ML-HSE gives F6 Tc1 Tl2 (P-3m1) an optical permittivity ε_opt of 2.96.
ML-PBE0 gives Ca2 O16 Zr7 (R-3) (remark: without LO-TO splitting) an ω_max(Γ) of 780 cm^-1.
ML-r²SCAN gives a (010) slab of barium peroxide (Cmmm) a surface energy γ of 0.32 J/m2.
ML-r2SCAN+rVV10, quasi-harmonic to first order gives Sr3In2O6 (I4/mmm) a r²SCAN orientation-averaged coefficient of linear thermal expansion at 300 K of 12.4 ppm/°C.
ML-r²SCAN predicts that amorphous Hf0.79Mg0.21O1.79 (remark: a learned potential made the glass) has a low-frequency dielectric constant of 18.0.
ML-HSE gives Cu1 Ni1 Rh4 S8 (F-43m) a predicted Eg of 0.00 eV.
ML-r²SCAN predicts that a neutral missing O atom in Eu2 Ir1 Mg1 O6 (I4/mmm) (oxygen-rich environment) has an energy of formation of 3.42 eV.
ML-HSE06+D3 predicts that F2 Os3 S8 Ta2 (R3m) has an E_form of -1.05 eV/atom.